Estimated by a model fitted to DFT

alpha-Ge, substitutional Ga on the Ge sublattice next to a Zn_Ge substitution; estimated HSE06; binding energy (attraction positive) for Ga_Ge(-1) + Zn_Ge(-2) → Ga_Ge–Zn_Ge(-3): -0.88 eV
bixbyite In2O3, Se on O's site next to interstitial F; ML-HSE06; energy lowering upon pairing, Se_O(+4) + F_i(+1) → Se_O–F_i(+5): 2.09 eV
SiGe, ordered as zinc blende (the real alloy is random), first-neighbour pair formed by Ni at an interstitial site and the As-on-Si substitution; estimated HSE06 (remark: shallow levels aren't counted); E(+1/0) − E_VBM: 1.02 eV
polar orthorhombic HfO2, titanium in place of one hafnium atom beside tantalum replacing a hafnium atom; surrogate HSE06; binding energy (positive if they attract) (Ta_Hf(0) + Ti_Hf(-1) → Ta_Hf–Ti_Hf(-1)): 0.16 eV
cubic diamond (C), nearest-neighbor pair of a Te atom occupying a C site and Be in place of one C atom; estimated HSE06; binding energy (positive if they attract) (Be_C(-2) + Te_C(+2) → Be_C–Te_C(0)): 5.2 eV
3C-SiC, single Ge atom replacing Si adjacent to one Ga atom in place of a host Si atom; surrogate HSE06; reaction energy gain for Ga_Si(-1) + Ge_Si(0) → Ga_Si–Ge_Si(-1): -0.09 eV
wurtzite GaN, In_Ga substitutional defect in the first coordination shell of Ta substituting for Ga; surrogate HSE06; binding energy (positive if they attract) (In_Ga(0) + Ta_Ga(+2) → In_Ga–Ta_Ga(+2)): 0.07 eV
hafnon, HfSiO4, interstitial Mn atom carrying total charge 0; surrogate r2SCAN; migration energy: 0.49 eV
zinc-blende GaP, Y in place of one Ga atom next to a N_i interstitial; ML-estimated HSE06; binding energy (positive if they attract) (between neutral defects): 0.34 eV
diamond cubic Si, extra Cu atom between lattice sites and a single N interstitial side by side; surrogate HSE06; binding energy of the 0 complex: 1.48 eV
zinc-blende ZnSe, P interstitial in charge state +1; surrogate HSE06; activation energy for migration: 0.79 eV
m-ZrO2, nearest-neighbour pair of In at a site normally held by Zr and the Ge_Zr substitutional defect; ML-predicted HSE06; fixed-charge binding energy for Ge_Zr(0) + In_Zr(0) → Ge_Zr–In_Zr(0): 0.47 eV
wurtzite AlN (space group P63mc), Ca_Al-Cl_i complex; ML-estimated HSE06 (remark: shallow levels aren't counted); transition level for +2/+1 relative to the VBM: 0.1 eV
wurtzite ZnO (space group P63mc), As substituting for Zn and F at a site normally held by O on neighbouring sites; ML-HSE06; pair binding energy for a Fermi level at the valence band's top: -1.65 eV
ZB GaAs, Hf at a site normally held by Ga paired with Se occupying one As site at nearest-neighbour distance; estimated HSE06 (remark: shallow levels aren't counted); location of ε(+2/0) above the valence band edge: 1.11 eV
zinc-blende AlAs (space group F-43m), Hf_Al substitution next to a Fe_i interstitial; ML-estimated HSE06; binding energy of the neutral pair: 0.38 eV